Compound & Symmetry & Theory & K0 [GPa] \\
\hline
Ga8Au4BaSi & P4mm, tetragonal & ML-r²SCAN & 82 \\